# A fitted model's guesses for possibly hypothetical materials (not calculations)

ZrAuIn [F4̄3m] by ML-DFT (r2SCAN) -> hole mass 1.08 mₑ